Estimates, from a fitted model

# ML-estimated energy gap [eV]; ML-estimated bulk modulus [GPa]; ML-estimated enthalpy of formation [eV per atom]; ML-estimated thermal conductivity k [W m⁻¹ K⁻¹]; ML-estimated Vickers hardness [GPa]
Zn4Ga4SnSe12 = 2.2 42.4 -0.75 2.31 2.77
Zr2Na2As2PbO11 = 3.9 79 -2.38 1.71 4.89
Er3H9Nb2O14 = 4.3 88 -2.32 1.36 4.31
IO4Y2Yb (space group No. 123) = 3.0 82 -3.49 3.37 6.8
In3AgSb2Se2 = 0.34 46.2 -0.30 1.59 1.86
Mg0.95Hg0.05Se = 3.8 62 -1.45 2.43 1.63
Li2W0.04P0.96S3 = 2.9 33.6 -1.06 1.95 2.13
ZnS0.92O0.08 = 3.3 81 -1.07 7.1 2.47
Nd0.43Lu0.57VO4 = 3.6 128 -3.14 6.3 6.6
KY(BrO3)4 = 5.1 26.1 -0.68 1.26 2.21
KAlSe2 = 3.5 21.9 -1.35 1.59 1.02
NaCaAs = 1.4 40.9 -1.02 2.60 2.86
K3Sr3InP4 = 1.5 33.0 -0.87 1.36 2.61
KGaTe2 = 1.6 19.9 -0.82 1.27 1.04
In0.37Al0.63Sb (space group No. 216) = 1.3 54 -0.21 7.5 3.41
Na3NdAs2 = 1.0 39.3 -0.89 1.78 2.46
Al3PSe3 = 2.8 44.6 -1.01 2.70 3.89
Al0.16Ga1.84TeS4 (space group No. 87) = 2.3 27.5 -0.67 1.41 2.60
Sr0.96Pb0.04S = 3.9 56 -2.37 4.84 2.17
Cs3Bi0.41Sb1.59Br9 = 2.4 13.3 -1.31 0.270 0.57
Rb3Nb2PSe11 = 1.5 17.4 -0.84 0.67 1.22
BaMn(SiO3)2 = 4.5 77 -3.05 2.12 6.2
Na8TeN2 = 1.7 29.9 -0.38 1.81 1.87
La4Ti(SeO)4 = 0.51 75 -2.94 1.52 4.16
V0.4As1.6O3 = 2.1 29.5 -1.59 2.39 2.78
Sc1.8Lu0.2SiO5 = 6.3 156 -3.67 4.94 10.2
CuBiBaSe3 = 1.0 39.1 -0.98 0.496 1.32
Na2In2SiSe6 = 2.6 23.0 -0.86 0.94 1.77
LaAg2B2S7 (space group P21/c) = 2.5 38.3 -0.80 0.83 2.13
Ho0.25Lu0.75TaO4 (space group C2/c) = 5.0 174 -3.52 2.48 5.5
CuAl0.93Fe0.07Se2 = 2.5 74 -0.75 3.02 3.13
ErS0.99Se0.01Cl = 3.7 32.5 -2.47 2.80 2.22